Estimated by a model fitted to DFT

bixbyite In2O3 [Ia-3], I_i diffusion, singly negative by ML-predicted r2SCAN => migration barrier 1.47 eV
4H-SiC [P6_3mc], S_i diffusion, singly positive by ML-estimated HSE06 => migration barrier 1.91 eV
Si [Fd-3m], Zr migration by the interstitial mechanism, diamond-cubic, charge 0 by estimated HSE06 => migration barrier 2.31 eV
fluorite-type CaF2 [Fm-3m], As_i diffusion, singly positive by ML-predicted r2SCAN => migration barrier 1.16 eV